Estimates, from a fitted model

Columns: ML-estimated a-axis length [Å]; ML-estimated room-temperature thermal conductivity [W/(m K)]; ML-estimated Debye temperature θ_D [K]
Rb2HgH4 (I4/mmm, tetragonal): 5.775 1.07 157
R-3m YIr3: 5.092 10.8 199
Sn0.81Ba0.19S (Fm-3m, cubic): 7.62 0.72 220
Na2W3P2O15 (I41/amd, tetragonal): 7.74 2.54 366
Fm-3m EuO0.25S0.75: 5.978 2.26 274
MnCoCuGe (Fm-3m, cubic): 6.072 16.4 332
CuGa (Pm-3m, cubic): 3.677 71 335
Fm-3m Na2MgGa: 7.76 34.1 255
Al2ZnO2 (P-3m1, trigonal): 3.572 23.2 543
I4/mmm LaCu2.2Ga1.5Ge0.5: 4.570 23.2 316
Nd3InWO9 (P63, hexagonal): 9.04 1.45 390
Fd-3m Al2Ni2O6F: 8.98 5.9 671
Hf0.91Zr0.09B2 (P6/mmm, hexagonal): 3.142 108 726
AlAs0.4P0.6 (F-43m, cubic): 5.391 32.4 458
TlNi2O2 (I4/mmm, tetragonal): 3.680 14.1 224
Bi2O6Ge3 (P-62m, hexagonal): 6.92 3.13 271
Ca0.4Sr0.6Co1.84As2 (I4/mmm, tetragonal): 3.979 11.8 268
RbSb2Ge17 (Fd-3m, cubic): 10.14 2.32 275
I-42m Cd2GeTe4: 6.306 1.15 165
P6/mmm BaFe5: 5.832 9.3 274
Li3ScO3 (P-3c1, trigonal): 5.674 5.8 758
P-62m Mg3Ni2Si7: 7.22 21.0 530
Rb2Re2S5 (R-3c, rhombohedral): 11.00 1.25 160
La1.4Sr0.8Ca0.736Tl0.064Mn2O7 (I4/mmm, tetragonal): 4.020 3.76 458